Estimates, from a fitted model

Columns: ML-estimated hardness [gigapascals]; ML-estimated melting temperature [K]; ML-estimated bulk modulus [GPa]; ML-estimated Young's modulus [GPa]
CdO2H0.204Cl0.036 is 3.3, 1000, 89, 68
YCoB4 is 21, 2200, 201, 383
CsNaTe is 0.67, 1000, 15.5, 19.7
Ta0.31Ti3.69 is 2.8, 1700, 106, 105
SmCo2Si2 is 9, 2000, 130, 231
Ni0.15MoW0.85C2 is 22, 2500, 358, 494
FeCuAs2Se6 is 1.7, 740, 30.2, 37.2
Cd3Pb2 is 0.8, 480, 40.3, 28.2